compound  symmetry  theory  bulk modulus K [GPa]
NiTi6Si  #200  ML-r2SCAN  137
Pb3Ga4Si  #160  ML-r²SCAN+rVV10  50
Au5Ca6  #88  ML-r2SCAN  45
Sc3NiI3  #217  ML-r²SCAN+rVV10  36
Pb2Ba2TeSe3  #139  ML-r²SCAN+rVV10  44
B3TiCu2  #227  ML-r2SCAN  215
Hf5Si4  #14  ML-r2SCAN  150
Al3ZnSr2  #8  ML-r²SCAN+rVV10  47
LiSeNbO4  Cmcm  ML-r²SCAN+U  85
CrGa2Te4  #164  ML-r2SCAN  24
Sc7Sb3Pt20  #13  ML-r²SCAN+U  180
Sc2S3Mn9Al  Imma  ML-PBEsol  176
Ga3ZnPr2  #191  ML-r2SCAN  73
Sc4Nb10B7C2  I4mm  ML-r2SCAN  182
Nb3RuS6  #182  ML-r2SCAN  116
WTiO4  #12  ML-r2SCAN  250
GaNi14Mn  #65  ML-r2SCAN  204
TaSr16Si7O32  #1  ML-r2SCAN  89
CaMgMo4O14  P-1  ML-r2SCAN  34
Ti3Cr3GeSiSb  P-6  ML-r2SCAN  117
Mn3Pd  #129  ML-r2SCAN  103
Pt3Ir2Cr4N3  #194  ML-r2SCAN  267
Ag3Rb4Po2  #96  ML-r²SCAN+rVV10  17
CaScRu4  F-43m  ML-r2SCAN  168